Estimated by a model fitted to DFT

{"formula": "P-6m2 TaN(11-20) on Pnma Cr3C(010)", "xc": "ML-predicted r2SCAN+rVV10", "ideal work of separation [J m-2]": 4.63}
{"formula": "face-centered cubic Ag (111)/monoclinic PbTi3O7 (001) interface", "xc": "ML-predicted r2SCAN+rVV10", "remark": "this method failed a lab check: work of separation", "ideal work of separation [J m-2]": 0.78}
{"formula": "rhombohedral MoB2 (01-12)/chalcopyrite CuBS2 (110) interface", "xc": "ML-predicted r2SCAN+rVV10", "remark": "this method failed a lab check: work of separation", "ideal work of separation [J m-2]": 1.69}
{"formula": "cubic YPt3 (100)/cubic CsF (110) interface", "xc": "ML-predicted r2SCAN+rVV10", "remark": "this method failed a lab check: work of separation", "ideal work of separation [J m-2]": 0.97}
{"formula": "Pnma Co2Si(100) on P21/m NbSe3(001)", "xc": "ML-predicted r2SCAN+rVV10", "ideal work of separation [J m-2]": 2.47}
{"formula": "Pbam Y4C5(010) on F-43m ZnS(111)A", "xc": "ML-predicted r2SCAN+rVV10", "remark": "this method failed a lab check: work of separation", "ideal work of separation [J m-2]": 2.25}
{"formula": "CsCl-type NdCd (111)/monoclinic ZrSe3 (001) interface", "xc": "ML-predicted r2SCAN+rVV10", "remark": "this method failed a lab check: work of separation", "ideal work of separation [J m-2]": 1.85}
{"formula": "V (110)/Ta2C (01−12)", "xc": "ML-predicted r2SCAN+rVV10", "remark": "this method has passed no lab check, and failed one on pairs that react", "ideal work of separation [J m-2]": 4.63}